These calculated values have been blurred a little, so none is exact

Task: estimate the approximate DFT-HSE06 result for a zirconium substitutional on hafnium paired with an yttrium substitutional on hafnium (Zr_{Hf}–Y_{Hf}) in monoclinic hafnia in P2₁/c, no. 14.
Answer: (0/−) charge transition level above the VBM 0.46 eV

Task: estimate the approximate DFT-HSE06 result for Si on Al's site next to interstitial O in alpha-Al2O3 in R-3c.
Answer: (−/3−) charge transition level above the VBM 7.75 eV

Q: What does approximate DFT-HSE06 give for Ti on Mg's site in MgO in Fm-3m?
A: The (+/0) charge transition level above the VBM is 4.91 eV.

Q: What does approximate DFT-HSE06 give for a silicon substitutional on hafnium paired with a gallium substitutional on hafnium (Si_{Hf}–Ga_{Hf}) in ordered Hf₀.₅Zr₀.₅O₂ in Pc, no. 7 (ordered alloy) (remark: the host may rearrange around Ga_Hf–Si_Hf(+1); the host may rearrange around Ga_Hf–Si_Hf(+2))?
A: The (2+/+) charge transition level above the VBM is 0.79 eV.

Task: estimate the approximate DFT-HSE06 result for a zirconium substitutional on silicon paired with an aluminum substitutional on silicon (Zr_{Si}–Al_{Si}) in alpha-quartz silicon dioxide in P3₂21, no. 154 (remark: the host may rearrange around Al_Si–Zr_Si(+1)).
Answer: (+/0) charge transition level above the VBM 0.21 eV

Q: What does approximate DFT-HSE06 give for Si on Zr's site next to interstitial F in monoclinic ZrO2 in P21/c (remark: some electrons of Si_Zr–F_i(-3) may be the host's own; Si_Zr–F_i can rearrange into a lower defect)?
A: The (−/3−) charge transition level above the VBM is 4.99 eV.

Task: estimate the approximate DFT-HSE06 result for a native fluorine interstitial paired with a native fluorine interstitial (Fᵢ–Fᵢ) in fluorite calcium fluoride.
Answer: (0/−) charge transition level above the VBM 1.29 eV

Q: What does approximate DFT-HSE06 give for a silicon substitutional on lanthanum paired with a hafnium substitutional on lanthanum (Si_{La}–Hf_{La}) in A-lanthana (remark: the host may rearrange around Hf_La–Si_La(+4))?
A: The (4+/2+) charge transition level above the VBM is 0.51 eV.

Task: estimate the approximate DFT-HSE06 result for a magnesium substitutional on scandium paired with a fluorine substitutional on oxygen (Mg_{Sc}–F_{O}) in C-type scandia (remark: a level of F_O–Mg_Sc(-2) may be missing).
Answer: (0/2−) charge transition level above the VBM 5.29 eV

Task: estimate the approximate DFT-HSE06 result for a lithium substitutional on gallium paired with an iron substitutional on gallium (Li_{Ga}–Fe_{Ga}) in wurtzite gallium(III) nitride in P6₃mc, no. 186.
Answer: (+/0) charge transition level above the VBM 0.29 eV

Task: estimate the approximate DFT-HSE06 result for a fluorine substitutional on oxygen paired with an aluminum substitutional on silicon (F_{O}–Al_{Si}) in zirconium orthosilicate (ZrSiO₄) in I4₁/amd, no. 141.
Answer: (0/−) charge transition level above the VBM 6.42 eV

Q: What does approximate DFT-HSE06 give for a lithium substitutional on gallium paired with a beryllium substitutional on gallium (Li_{Ga}–Be_{Ga}) in β-gallium(III) oxide in C2/m, no. 12 (remark: the host may rearrange around Be_Ga–Li_Ga(+2); the host may rearrange around Be_Ga–Li_Ga(+1))?
A: The (2+/+) charge transition level above the VBM is 0.66 eV.

Q: What does approximate DFT-HSE06 give for the indium vacancy paired with a silicon substitutional on gallium (V_{In}–Si_{Ga}) in CuAu-I ordered In₀.₅Ga₀.₅As in P4̄m2, no. 115 (ordered alloy) (remark: Si_Ga–v_In(+1) can rearrange into a lower defect; Si_Ga–v_In can rearrange into a lower defect; at or just beyond a band edge in HSE06)?
A: The (+/0) charge transition level above the VBM is -0.24 eV.

Task: estimate the approximate DFT-HSE06 result for a phosphorus substitutional on silicon paired with a phosphorus substitutional on carbon (P_{Si}–P_{C}) in 4H-silicon carbide.
Answer: (2+/0) charge transition level above the VBM 2.22 eV

Task: estimate the approximate DFT-HSE06 result for the zinc vacancy (V_{Zn}) in zinc-blende ZnS (remark: the host may rearrange around v_Zn(+1)).
Answer: (+/0) charge transition level above the VBM 0.25 eV

Task: estimate the approximate DFT-HSE06 result for the hafnium vacancy paired with a phosphorus substitutional on silicon (V_{Hf}–P_{Si}) in hafnium orthosilicate (HfSiO₄) in I4₁/amd, no. 141 (remark: P_Si–v_Hf(-5) may not be converged; P_Si–v_Hf can rearrange into a lower defect).
Answer: (3−/5−) charge transition level above the VBM 6.34 eV

Task: estimate the approximate DFT-HSE06 result for the zinc vacancy (V_{Zn}) in zinc-blende ZnSe in F4̄3m, no. 216 (remark: the host may rearrange around v_Zn(+1)).
Answer: (+/0) charge transition level above the VBM -0.29 eV

Q: What does approximate DFT-HSE06 give for a substitutional oxygen atom (O_{C}) in carbon (C) in Fd3̄m, no. 227?
A: The (0/−) charge transition level above the VBM is 3.98 eV.

Q: What does approximate DFT-HSE06 give for hydrogen in an interstitial position paired with a magnesium substitutional on titanium (Hᵢ–Mg_{Ti}) in anatase titania in I4₁/amd, no. 141 (remark: the host may rearrange around Mg_Ti–H_i(+1))?
A: The (+/−) charge transition level above the VBM is 0.6 eV.

Q: What does approximate DFT-HSE06 give for a substitutional platinum atom paired with a substitutional bismuth atom (Pt_{Si}–Bi_{Si}) in diamond cubic silicon in Fd3̄m, no. 227?
A: The (+/0) charge transition level above the VBM is 0.53 eV.

Q: What does approximate DFT-HSE06 give for a nitrogen substitutional on oxygen (N_{O}) in IGZO (InGaZnO₄) in P2/m, no. 10 (ordered alloy) (remark: N_O(+4) may not be converged)?
A: The (4+/0) charge transition level above the VBM is 1.26 eV.

Q: What does approximate DFT-HSE06 give for Zr on Al's site next to interstitial H in wurtzite AlN in P63mc (remark: at or just beyond a band edge in HSE06)?
A: The (−/2−) charge transition level above the VBM is 5.19 eV.

Task: estimate the approximate DFT-HSE06 result for a selenium substitutional on sulfur paired with a chlorine substitutional on sulfur (Se_{S}–Cl_{S}) in molybdenite (molybdenum disulphide) in P6₃/mmc, no. 194 (remark: Cl_S–Se_S(0) has its parts in two layers).
Answer: (+/0) charge transition level above the VBM 1.55 eV

Q: What does approximate DFT-HSE06 give for hydrogen in an interstitial position paired with a calcium substitutional on lanthanum (Hᵢ–Ca_{La}) in rhombohedral perovskite LAO?
A: The (+/0) charge transition level above the VBM is -0.14 eV.

Task: estimate the approximate DFT-HSE06 result for hydrogen in an interstitial position paired with an indium substitutional on tin (Hᵢ–In_{Sn}) in rutile stannic oxide.
Answer: (+/0) charge transition level above the VBM 0.39 eV

Q: What does approximate DFT-HSE06 give for a beryllium substitutional on boron paired with arsenic on the boron site (Be_{B}–As_{B}) in cubic boron arsenide?
A: The (0/−) charge transition level above the VBM is 1.7 eV.

Q: What does approximate DFT-HSE06 give for an oxygen substitutional on phosphorus paired with a nitrogen substitutional on phosphorus (O_{P}–N_{P}) in zinc-blende gallium(III) phosphide in F4̄3m, no. 216?
A: The (+/0) charge transition level above the VBM is 1.08 eV.

Q: What does approximate DFT-HSE06 give for the zinc vacancy paired with a copper substitutional on zinc (V_{Zn}–Cu_{Zn}) in wurtzite zinc(II) oxide?
A: The (−/2−) charge transition level above the VBM is 1.43 eV.

Task: estimate the approximate DFT-HSE06 result for a magnesium substitutional on gallium paired with gallium on the arsenic site (Mg_{Ga}–Ga_{As}) in zinc-blende gallium(III) arsenide in F4̄3m, no. 216.
Answer: (0/−) charge transition level above the VBM 0.53 eV

Q: What does approximate DFT-HSE06 give for hydrogen in an interstitial position paired with the tungsten vacancy (Hᵢ–V_{W}) in 2H-tungsten diselenide?
A: The (−/2−) charge transition level above the VBM is 0.93 eV.

Q: What does approximate DFT-HSE06 give for C on Si's site next to O on N's site in beta-Si3N4 in P63/m?
A: The (−/2−) charge transition level above the VBM is 4.46 eV.

Q: What does approximate DFT-HSE06 give for hydrogen in an interstitial position paired with an aluminum substitutional on zinc (Hᵢ–Al_{Zn}) in zinc-blende ZnTe?
A: The (2+/0) charge transition level above the VBM is 0.75 eV.